Machine-learning estimates, not calculations

ZnTe (F-43m), Y migration by the interstitial mechanism, zinc-blende, charge +1
functional: ML-r2SCAN
migration barrier: 1.27 eV

SnO2 (P4_2/mnm), diffusion of interstitial tungsten, rutile, 4+ charge state
functional: ML-r2SCAN
migration barrier: 1.55 eV

GaN, complex formed by a silicon dopant on a gallium site and the carbon interstitial
functional: ML-HSE06
remark: shallow levels aren't counted
(3+/2+) defect level above the top of the valence band: 0.56 eV

ZnO, complex formed by a germanium dopant on a zinc site and a sodium dopant on a zinc site
functional: ML-estimated HSE06
binding energy for Fermi level at the valence band maximum (positive if bound): 1.11 eV

Si, complex formed by the nitrogen interstitial and interstitial silicon
functional: ML-estimated HSE06
binding energy for (N_i–Si_i)^{1-} from N_i^{1-} + Si_i^{0} (positive if bound): 2.8 eV

beta-Ga2O3, complex formed by a tellurium dopant on an oxygen site and interstitial gallium
functional: ML-estimated HSE06
binding energy for neutral defects (positive if bound): 0.47 eV

monoclinic HfO2 (P21/c), Ta on Hf's site next to interstitial Li
functional: ML-estimated HSE06
binding energy for (Ta_Hf–Li_i)^{1-} from Ta_Hf^{1-} + Li_i^{0} (positive if bound): 0.42 eV

monoclinic ZrO2, complex formed by a silver dopant on a zirconium site and the hydrogen interstitial
functional: surrogate HSE06
binding energy for (Ag_Zr–H_i)^{0} from Ag_Zr^{1-} + H_i^{1+} (positive if bound): 0.84 eV

GaSb, complex formed by the chromium interstitial and the fluorine interstitial
functional: ML-predicted HSE06
binding energy for (Cr_i–F_i)^{1+} from Cr_i^{2+} + F_i^{1-} (positive if bound): 0.74 eV

anatase TiO2 (I41/amd), Mg on Ti's site next to Nb on Ti's site
functional: ML-HSE06
remark: shallow levels aren't counted
(1+/1-) defect level above the top of the valence band: 1.07 eV

CdTe, complex formed by an iodine dopant on a tellurium site and a titanium dopant on a cadmium site
functional: ML-HSE06
binding energy for Fermi level at the valence band maximum (positive if bound): -0.73 eV

β-Si3N4 (P63/m), Ti on Si's site next to interstitial C
functional: ML-HSE06
remark: shallow levels aren't counted
(1-/2-) defect level above the top of the valence band: 3.73 eV

CaF2 (Fm-3m), complex formed by a sodium dopant on a calcium site and the copper interstitial
functional: ML-HSE06
remark: shallow levels aren't counted
(1+/0) defect level above the top of the valence band: 3.87 eV

InP, complex formed by a boron dopant on an indium site and a selenium dopant on a phosphorus site
functional: ML-predicted HSE06
binding energy for Fermi level at the valence band maximum (positive if bound): 0 eV

sinoite (Si2N2O), complex formed by a calcium dopant on a silicon site and a fluorine dopant on an oxygen site
functional: ML-HSE06
binding energy for Fermi level at the valence band maximum (positive if bound): 1.12 eV

Ge (Fd-3m), Ag migration by the vacancy mechanism, diamond-cubic, on Ge's site, paired with a vacancy of Ge, charge +1
functional: estimated r2SCAN
migration barrier: 0.93 eV